Surrogate-model predictions

According to ML-estimated r²SCAN+rVV10, the cubic Nb3Ge (100)/trigonal La2O3 (01-11) interface (remark: this method failed a lab check: work of separation) has a work of separation of 1.6 J/m².
At the ML-estimated r²SCAN+rVV10 level, the hexagonal Zr (0001)/body-centered cubic Li (110) interface shows a work of separation of 1.8 J/m².
At the ML-estimated r²SCAN+rVV10 level, Sc (0001) on top of MgTiO3 (0001) (ilmenite type) (remark: this method failed a lab check: a work of adhesion's change between two substrates) shows a work of separation of 2.6 J/m².
At the ML-estimated r²SCAN+rVV10 level, the cubic CoGa (111)/cubic Co2MnGa (111) interface shows a work of separation of 5.7 J/m².